Machine-learning estimates for materials that may not exist

When Mo₆C₃₂Hg₉ (Pmm2, #25) is calculated with ML-r2SCAN+rVV10, the cohesive energy is 6.16 eV/atom.